{"compound": "Sn3Cu3Ba6SbTe16", "space_group": "R3c", "method": "ML-HSE06", "formation enthalpy [eV/atom]": -0.95}
{"compound": "ordered Zn0.6Hg0.4Te", "space_group": "P21", "method": "ML-r²SCAN+rVV10", "formation enthalpy [eV/atom]": -0.37}